Formula  Space group  Theory  Electronic DOS g(EF) [per eV per atom]
Ti2NbRh5  Pbam  ML-r²SCAN  0.44